Rough figures, taken from calculations and perturbed at random.

Our approximate DFT (r2SCAN) estimate of the work per unit area to separate the interface without relaxation for NbPt on amorphous HfO2 (remark: a learned potential made the glass) is about 2.91 J/m^2.
Question: For largely disordered Tl on top of a-HfSiO4, interfacial oxygen 7 nm⁻² (remark: a learned potential made the glass), what is the work per unit area to separate the interface without relaxation in approximate DFT (r2SCAN)? Answer: about 1.83 J/m^2.
Based on approximate r²SCAN+rVV10, the energy per unit area to separate the interface into unrelaxed slabs for 1L GaSe on an IrO2(110) electrode is estimated at 0.13 J/m^2.
The approximate DFT (r2SCAN) value of the work per unit area to separate the interface without relaxation for Al3Zr on amorphous ZrO2 (remark: a learned potential made the glass) is about 2.4 J/m^2.
The short answer is that the approximate DFT (r2SCAN) work per unit area to separate the interface without relaxation for crystalline Nb3Hf on top of a-Al2O3, interfacial oxygen 2 nm⁻² (remark: a learned potential made the glass) is about 3.36 J/m^2.
Density functional theory with approximate DFT (r2SCAN) puts the work per unit area to separate the interface without relaxation for crystalline OsTa on top of a-Al2O3, interfacial oxygen 2 nm⁻² (remark: a learned potential made the glass) at about 3.07 J/m^2.
The energy per unit area to separate the interface into unrelaxed slabs obtained with approximate r²SCAN+rVV10 for 1L PbI2 on a TiC(100) electrode is about 0.12 J/m^2.
We report the approximate DFT (r2SCAN) work per unit area to separate the interface without relaxation for crystalline YZrN2 on top of a-Al2O3, interfacial oxygen 2 nm⁻² (remark: a learned potential made the glass) as about 3.59 J/m^2.
Going by approximate DFT (r2SCAN), the work per unit area to separate the interface without relaxation for largely disordered PtTi on top of a-Al2O3, interfacial oxygen 7 nm⁻² (remark: a learned potential made the glass) should be 2.91 J/m^2.
The approximate DFT (r2SCAN) result for the work per unit area to separate the interface without relaxation of Ta3La on top of a-Al2O3 (remark: a learned potential made the glass) is 3.1 J/m^2.
Approximate r²SCAN+rVV10 | 1L BiOCl on a Ta(100) electrode | energy per unit area to separate the interface into unrelaxed slabs | 1.41 J/m^2
